ML estimates for known or invented materials (not first-principles results):

Crystal & Symmetry & Case & Functional & Result \\
\hline
PbGe$_{2}$O$_{6}$ (311) & Pbcn & - & ML-r2SCAN+rVV10 & ionisation energy 7.60 eV \\
FeCo3Hf2 & P4/mmm & (112) surface & ML-r2SCAN+rVV10 & vacuum work function 4.12 eV \\